* P21/m V2O5(001) on Fm-3m LiF(100): ML-r2SCAN+rVV10 (remark: this method failed a lab check) work of separation (WoS) 0.2 J m-2